ML estimates:

compound  symmetry  theory  Fermi-level density of states g(EF) in the presence of SOC [per eV per atom]
ZrScAl3Cu4Sb  R-3m  ML-r2SCAN  0.316
Mg3RuIr2Ga3  P-62m  ML-r2SCAN  0.371